ML estimates for known or invented materials (not first-principles results):

Compound; Symmetry; Method; Largest ωLO among the polar modes [cm-1]
BaAg6F8; Pbcn; ML-r²SCAN; 380
MgGa2Te2S2; No. 5; ML-r2SCAN+rVV10 and r2SCAN; 379
MgZnTe2; No. 26; ML-r2SCAN and r2SCAN+rVV10; 292
Ba4Bi2O; No. 107; ML-r2SCAN+rVV10 and r2SCAN; 274
Al2Si2O5(OH)4; No. 1; ML-r2SCAN and r2SCAN+rVV10; 3768
Sr3MgCu2S6; No. 8; ML-r2SCAN and HSE06; 369
Sr3Hf13GeO31; P4/mmm; ML-r²SCAN; 820
BaNdInO4; No. 19; ML-r²SCAN; 634
MgHgTe2; No. 156; ML-r2SCAN and r2SCAN+rVV10; 269
LaMoO4; No. 109; ML-r2SCAN+U and HSE06; 815
NaLi3Fe2O5; No. 173; ML-r²SCAN; 760
Rb2AgBiBr6; No. 225; ML-r2SCAN+rVV10 and r2SCAN; 192
Cs3MnF7; No. 127; ML-r2SCAN+U and HSE06; 655
Mg3Sc6Ga10As6Se18; C2/m; ML-r²SCAN; 343
GdNbO4; No. 13; ML-r²SCAN; 836
Fr3TiF7; P4/mbm; ML-r²SCAN; 630
SrCa8Sb6; R-3; ML-r2SCAN and r2SCAN+rVV10; 225
MgF2; No. 19; ML-r2SCAN and r2SCAN+rVV10; 639
Ca5S3O14; No. 64; ML-r²SCAN; 1203
Cs2CaPbI2Cl4; I212121; ML-r2SCAN+rVV10 and r2SCAN; 268
Mg3BaTe4; No. 215; ML-r²SCAN; 280
Ca3In2N4; No. 15; ML-r²SCAN; 626
PbSb2S4; No. 62; ML-r²SCAN; 325
NiBaO3; No. 194; ML-r2SCAN+U and HSE06; 679
Mn4Sn2H9Br3; No. 6; ML-r2SCAN and HSE06; 1989
YTaO4; No. 141; ML-r²SCAN; 903
Mg5CuO6; No. 12; ML-r2SCAN and HSE06; 707
TaCrCo2Si2O10; No. 2; ML-r2SCAN+U and HSE06; 1103
Na10Zn5Cl12F8; No. 227; ML-r²SCAN; 434
K2MnP2O7; No. 14; ML-r2SCAN+U and HSE06; 1236
Ba2OI2; No. 72; ML-r2SCAN+rVV10 and r2SCAN; 389
KGe6H3BrClO4; No. 9; ML-r2SCAN+rVV10 and r2SCAN; 2610